Surrogate-model predictions for possibly hypothetical materials (not calculations).

[ML-r2SCAN] chromium nickel silicide Cr₃Ni₂Si₂ (#160): absorption of a small sphere in water (400 to 700 nm) = 11.0 μm²/μm³
[ML-r2SCAN] Ca6LaMnAl7Ga9Ir12 (P1): absorption of a small sphere in water (400 to 700 nm) = 17.0 μm²/μm³
[ML-r2SCAN] As₈CaGeNiSn (#156): absorption of a small sphere in water (400 to 700 nm) = 9.6 μm²/μm³
[ML-r2SCAN] Ba2Sr2NbCu4Ag (Pm): absorption of a small sphere in water (400 to 700 nm) = 26.3 μm²/μm³
[ML-r2SCAN] MgIr5Al4 (Cm): absorption of a small sphere in water (400 to 700 nm) = 16.5 μm²/μm³
[ML-r2SCAN] platinum silver arsenide Pt₄AgAs (#15): absorption of a small sphere in water (400 to 700 nm) = 16.2 μm²/μm³
[ML-r2SCAN] cerium nickel tin chloride CeNiSnCl (#62): absorption of a small sphere in water (400 to 700 nm) = 18.3 μm²/μm³
[ML-r2SCAN] intermetallic ZrCrPdGa (#216): absorption of a small sphere in water (400 to 700 nm) = 11.6 μm²/μm³